crystal	space group	method	formation energy per atom [eV/atom]
La$_{2}$Cu$_{3}$AgSn$_{4}$	P-4m2, No. 115	ML-r2SCAN	-0.48